Machine-learning estimates, not calculations

{"formula": "Fddd TiGe2(010) on F-43m ZnTe(110)", "xc": "ML-estimated r²SCAN+rVV10", "remark": "this method failed a lab check: work of separation", "work of separation [J/m²]": 0.75}
{"formula": "Fm-3m LaBi(100) on Fm-3m TaC(100)", "xc": "ML-estimated r²SCAN+rVV10", "work of separation [J/m²]": 1.13}
{"formula": "LaSe (100) [Fm-3m] on GdInO3 (10-10) [P63cm]", "xc": "ML-estimated r²SCAN+rVV10", "remark": "this method failed a lab check: work of separation", "work of separation [J/m²]": 1.97}
{"formula": "P6/mmm TaB2(10-11) on Fd-3m LaRu2(110)", "xc": "ML-estimated r²SCAN+rVV10", "work of separation [J/m²]": 3.84}
{"formula": "Pnma NdRhO3(100) on Pmc21 AlGaN2(100) [wurtzite (11-20)]", "xc": "ML-estimated r²SCAN+rVV10", "work of separation [J/m²]": 2.43}
{"formula": "Fd-3m Pd13Te3(100) on Pm-3m CsHgF3(100)", "xc": "ML-estimated r²SCAN+rVV10", "remark": "this method failed a lab check: work of separation", "work of separation [J/m²]": 1.18}
{"formula": "P4/mbm Nb3Si2(111) on Fm-3m CaO(100)", "xc": "ML-estimated r²SCAN+rVV10", "remark": "this method failed a lab check: work of separation", "work of separation [J/m²]": 1.08}
{"formula": "Cu3Al (100) [Pmmn] on Sb2Te3 (0001) [R-3m]", "xc": "ML-estimated r²SCAN+rVV10", "remark": "this method failed a lab check: work of separation", "work of separation [J/m²]": 0.73}
{"formula": "TmTl (100) [Pm-3m] on SrHCl (001) [P4/nmm]", "xc": "ML-estimated r²SCAN+rVV10", "remark": "this method failed a lab check: work of separation", "work of separation [J/m²]": 0.61}
{"formula": "NiSi2 (110) [Fm-3m] on ZrB2 (0001) [P6/mmm]", "xc": "ML-estimated r²SCAN+rVV10", "work of separation [J/m²]": 4.04}
{"formula": "Zr3Al3C5 (0001) [P63/mmc] on HfMo2 (111) [Fd-3m]", "xc": "ML-estimated r²SCAN+rVV10", "work of separation [J/m²]": 3.45}
{"formula": "Ni3Sn4 (100) [C2/m] on La3TaO7 (001) [Cmcm]", "xc": "ML-estimated r²SCAN+rVV10", "remark": "this method failed a lab check: work of separation", "work of separation [J/m²]": 1.17}
{"formula": "IrO2 (110)/La (111) interface", "xc": "ML-estimated r²SCAN+rVV10", "remark": "this method has passed no lab check, and failed one on pairs that react", "work of separation [J/m²]": 5.07}
{"formula": "Nb3Sn (110) [Pm-3n] on ScGe (001) [Cmcm]", "xc": "ML-estimated r²SCAN+rVV10", "work of separation [J/m²]": 3.36}
{"formula": "Ti2N (110) [P42/mnm] on Hf2N2S (0001) [P-3m1]", "xc": "ML-estimated r²SCAN+rVV10", "remark": "this method failed a lab check: work of separation", "work of separation [J/m²]": 3}
{"formula": "Li (110) [Im-3m] on InGaZnO4 (11-20) [R3m]", "xc": "ML-estimated r²SCAN+rVV10", "remark": "this method failed a lab check: work of separation", "work of separation [J/m²]": 2.62}
{"formula": "Fm-3m NaH(100) on I4/mmm K2HgO2(001)", "xc": "ML-estimated r²SCAN+rVV10", "work of separation [J/m²]": 0.25}
{"formula": "YPt2 (110) [Fd-3m] on YIr2 (100) [Fd-3m]", "xc": "ML-estimated r²SCAN+rVV10", "work of separation [J/m²]": 3.32}
{"formula": "Fm-3m TiC(100) on R-3m KNdS2(10-14)", "xc": "ML-estimated r²SCAN+rVV10", "remark": "this method failed a lab check: work of separation", "work of separation [J/m²]": 0.72}
{"formula": "AlGaAs2 (100) [P-4m2] [zincblende (110)] on BaCu4S3 (011) [Cmcm]", "xc": "ML-estimated r²SCAN+rVV10", "work of separation [J/m²]": 1.11}
{"formula": "R-3m KHoS2(10-14) on I-42d AgInS2(110)", "xc": "ML-estimated r²SCAN+rVV10", "work of separation [J/m²]": 0.69}
{"formula": "P-62m Pt2Ge(10-10) on P63/mmc Cr2AlC(0001)", "xc": "ML-estimated r²SCAN+rVV10", "work of separation [J/m²]": 4.54}
{"formula": "P-6m2 TaN(10-10) on R-3 BaSnF6(10-10)", "xc": "ML-estimated r²SCAN+rVV10", "remark": "this method failed a lab check: work of separation", "work of separation [J/m²]": 0.37}
{"formula": "Fm-3m NiSi2(111) on P63/mmc NbSe2(0001)", "xc": "ML-estimated r²SCAN+rVV10", "work of separation [J/m²]": 0.79}